Estimates for ideal, clean interfaces

When the F-43m CdS(100)/I4/mmm Ba2PbO4(001) interface is calculated with estimated r2SCAN+rVV10, the interface separation energy is 0.8 J/m^2. When the R-3c AlF3(01-12)/P-3m1 CaZn2P2(0001) interface is calculated with estimated r2SCAN+rVV10, the interface separation energy is 0.4 J/m^2. When I4/mmm TiGa3(101) on Fm-3m Cu(111) is calculated with estimated r2SCAN+rVV10, the interface separation energy is 2.9 J/m^2. We ran estimated r2SCAN+rVV10 on the Fm-3m Ag(100)/Pm-3n Mo3Si(111) interface and found that its interface separation energy is 2.6 J/m^2. When Pm-3m VTc(110) on Fd-3m La2Sn2O7(100) is calculated with estimated r2SCAN+rVV10 (remark: this method failed a lab check: work of separation), the interface separation energy is 1.9 J/m^2. We ran estimated r2SCAN+rVV10 on the I-42d AgGaS2(110)/P2_1/c NdPO4(010) interface and found that its interface separation energy is 0.7 J/m^2. We ran estimated r2SCAN+rVV10 on the Fm-3m Au(111)/I4/mmm KAgO(101) interface (remark: this method failed a lab check: work of separation) and found that its interface separation energy is 0.7 J/m^2. We ran estimated r2SCAN+rVV10 on the P6_3/mmc Cr2AlC(0001)/Pmmn RuB2(001) interface and found that its interface separation energy is 4.1 J/m^2.